Surrogate-model predictions

1. film of tetragonal ZrSiSe (001) on tetragonal Ba4Sb2O (001): ML-predicted r2SCAN+rVV10 (remark: this method failed a lab check: work of separation) work of separation 0.6 J/m²